Rough figures, taken from calculations and perturbed at random

1. monoclinic hafnium oxide (#14), Nb_{Hf}–Mg_{Hf}: approximate hybrid DFT (HSE06) binding energy (positive if they attract) (Fermi level at mid-gap) 0.63 eV
2. alpha-quartz SiO2 (P3221), Sn on Si's site next to a vacancy of O: approximate hybrid DFT (HSE06) binding energy (positive if they attract) (Sn_Si(0) + v_O(0) → Sn_Si–v_O(0)) 2.26 eV